# Predictions of a model fitted to DFT for known or invented materials (not simulated directly)

ML-r2SCAN+rVV10 and r2SCAN run on Cs2Te3 [No. 36] finished: electron polaron binding energy = 12 meV
ML-r2SCAN meta-GGA run on Ra3MoO6 [No. 2] finished: electron polaron binding energy = 183 meV
ML-r2SCAN meta-GGA run on CaZr2O5 [No. 55] finished: electron polaron binding energy = 265 meV
ML-r2SCAN meta-GGA run on LiBa3As2H [No. 62] finished: electron polaron binding energy = 54 meV
ML-r2SCAN+rVV10 and r2SCAN run on CdInAlTe4 [I-4] finished: electron polaron binding energy = 11 meV
ML-r2SCAN meta-GGA run on Be2Ge2As3P [No. 5] finished: electron polaron binding energy = 4 meV
ML-r2SCAN meta-GGA run on AuCuSc2O4 [No. 187] finished: electron polaron binding energy = 87 meV
ML-r2SCAN meta-GGA run on Ba7Zr(BO3)6 [No. 148] finished: electron polaron binding energy = 282 meV